Surrogate-model predictions

formula; theory; separation work [J/m2]
tetragonal titanium aluminide (001)/tetragonal yttrium disilicide (001) stack; estimated r²SCAN+rVV10; 5.02
hexagonal vanadium aluminum carbide (0001)/orthorhombic zirconium digermanide (021) stack; estimated r²SCAN+rVV10; 3.94